Machine-learning estimates, not calculations

When the +2 state of Nb interstitial in zinc-blende InP is calculated with ML-HSE06, the migration barrier is 1.57 eV.

We ran estimated r2SCAN on As on the O site paired with a O vacancy with charge -1 in Al2O3 (θ-phase) and found that its migration barrier is 4.23 eV.

We ran ML-estimated r2SCAN on Mn(i), q = +1 in GaN (P63mc) (wurtzite) and found that its migration barrier is 1.02 eV.

We ran ML-r2SCAN on C atom at an interstitial site in the 0 charge state in In2O3 (bixbyite) and found that its rate-limiting migration barrier is 1.97 eV.